Estimated by a model fitted to DFT

We ran estimated r2SCAN+rVV10 on tetragonal TiH2(101) on a cubic TiW(100) [bcc (100)] substrate and found that its work of separation is 3.02 J/m².

When hcp Tl(10-10) on a monoclinic Te2O5(001) substrate is calculated with estimated r2SCAN+rVV10 (remark: this method failed a lab check: work of separation), the work of separation is 0.97 J/m².

We ran estimated r2SCAN+rVV10 on hexagonal SrPd5(0001) on a hexagonal PrBr3(11-20) substrate (remark: this method failed a lab check: work of separation) and found that its work of separation is 0.67 J/m².

When monoclinic Cu2SnS3(010) on a tetragonal CuInS2(110) substrate is calculated with estimated r2SCAN+rVV10, the work of separation is 1.33 J/m².